Estimates, from a fitted model

# ML-estimated thermal conductivity [W/(cm K)]; ML-estimated formation enthalpy [eV/atom]; ML-estimated melting point T_m [K]; ML-estimated bulk modulus [GPa]
Ag9Te6Sb: 0.0021 -0.14 930 43
CoSn2O5: 0.077 -1.77 1900 170
CaH4SeO6: 0.014 -1.48 710 40
CaBa2Sb2: 0.011 -1.18 1500 29
LaEr2P2: 0.11 -1.45 2100 77
HfNiSb: 0.11 -0.67 1800 130
Zn3S2O [Cc]: 0.069 -1.26 1800 90
TaTlCo: 0.076 0.06 1400 140